Machine-learning estimates, not calculations

molybdenite (MoS2) in P6_3/mmc, hexagonal, (Sr_Mo + Ti_Mo) complex by ML-estimated HSE06 -> binding energy of the complex (Sr_Mo^0 + Ti_Mo^- -> (Sr_Mo–Ti_Mo)^-, energy cost of separating the pair) 0.94 eV
CuAu-type In0.5Ga0.5As, (N_As + V_As) complex, compositionally ordered alloy by ML-predicted HSE06 -> binding energy of the complex (Fermi energy at the conduction band edge, energy cost of separating the pair) 0.15 eV
BN in F-43m, cubic, (C_B + F_N) complex by ML-predicted HSE06 -> binding energy of the complex (C_B^+ + F_N^0 -> (C_B–F_N)^+, energy cost of separating the pair) 1.68 eV
rutile GeO2, (Be_Ge + Te_O) complex by surrogate HSE06 -> binding energy of the complex (Fermi energy at mid-gap, energy cost of separating the pair) 1.95 eV